Surrogate-model predictions

Pnma Cr3C2(001) on Fm-3m Al(110) | surrogate r2SCAN+rVV10 | interface separation energy 3.5 J/m^2
Pm-3n W(110) with a C2/m Ta2Te3(20-1) overlayer | surrogate r2SCAN+rVV10 | interface separation energy 1.6 J/m^2
P63/mmc Sr(10-11) with a R-3m PdCoO2(01-12) overlayer | surrogate r2SCAN+rVV10 | interface separation energy 2.3 J/m^2
P42/mnm TiO2(101) with an I4/mcm Hf2Ge(112) overlayer | surrogate r2SCAN+rVV10 (remark: this method failed a lab check: work of separation) | interface separation energy 2.7 J/m^2
P213 PtAl(110) on Pn-3m Ag2O(110) | surrogate r2SCAN+rVV10 (remark: this method failed a lab check: work of separation) | interface separation energy 3.4 J/m^2
Pm-3m PrB6(111) on P63/mmc Na3As(10-10) | surrogate r2SCAN+rVV10 (remark: this method failed a lab check: work of separation) | interface separation energy 0.6 J/m^2
Fm-3m K2S(111) with a Pm-3m PdCu3(110) overlayer | surrogate r2SCAN+rVV10 (remark: this method failed a lab check: work of separation) | interface separation energy 0.8 J/m^2
P4/mmm TiAl(110) on P-6m2 InSe(0001) | surrogate r2SCAN+rVV10 (remark: this method failed a lab check: work of separation) | interface separation energy 1.2 J/m^2
Fd-3m Ca2Ta2O7(100) with an I4/mmm Ca2ZnN2(001) overlayer | surrogate r2SCAN+rVV10 | interface separation energy 1.6 J/m^2
Pmn21 Te2SO7(010) with a C2/m SrBi2O4(100) overlayer | surrogate r2SCAN+rVV10 | interface separation energy 0.1 J/m^2
Pnma HfSi(210) with a P-421c Pd4Se(001) overlayer | surrogate r2SCAN+rVV10 | interface separation energy 4.1 J/m^2
I4/mcm CsN3(100) on R-3m CdCl2(0001) | surrogate r2SCAN+rVV10 | interface separation energy 0.2 J/m^2
Fm-3m Cu(100) on C2/c Ba2ZnO3(001) | surrogate r2SCAN+rVV10 (remark: this method failed a lab check: work of separation) | interface separation energy 1.1 J/m^2
I4/mmm Ba2PbO4(001) with a P63/mmc VP(10-10) overlayer | surrogate r2SCAN+rVV10 (remark: this method failed a lab check: work of separation) | interface separation energy 1.1 J/m^2
I4/mcm Ta2Ni(110) on I4/mmm Th2N2Te(102) | surrogate r2SCAN+rVV10 (remark: this method failed a lab check: work of separation) | interface separation energy 2.5 J/m^2
P2/c ScNbO4(010) with a P2/c MgWO4(010) overlayer | surrogate r2SCAN+rVV10 | interface separation energy 1.7 J/m^2